Estimates for ideal, clean interfaces

We ran estimated r2SCAN+rVV10 on a tetragonal FeNi(100)/orthorhombic BaAg₂(011) stack and found that its work of separation is 2.12 J/m². We ran estimated r2SCAN+rVV10 on an orthorhombic Ru₅Si₃(010)/HfO₂(010) (Pbca) stack (remark: this method failed a lab check: work of separation) and found that its work of separation is 1.87 J/m². We ran estimated r2SCAN+rVV10 on Fm-3m LaSe(100) on R-3c Ti2O3(0001) and found that its work of separation is 1.58 J/m². We ran estimated r2SCAN+rVV10 on a Chevrel-phase Mo₃Te₄(10-11)/cubic TaN(100) stack and found that its work of separation is 1.38 J/m². We ran estimated r2SCAN+rVV10 on a perovskite YScO₃(001)/orthorhombic MgB₇(010) stack and found that its work of separation is 1.8 J/m². We ran estimated r2SCAN+rVV10 on a hexagonal MoN(11-20)/cubic RbAu(110) stack (remark: this method failed a lab check: work of separation) and found that its work of separation is 1.3 J/m². When Sc(0001) on an anti-CdI2-structured Ta₂C(0001) substrate is calculated with estimated r2SCAN+rVV10 (remark: this method has passed no lab check, and failed one on pairs that react), the work of separation is 4.12 J/m². We ran estimated r2SCAN+rVV10 on a CsCl-type TmTl(100)/hexagonal NdGa₂(0001) stack and found that its work of separation is 2.65 J/m².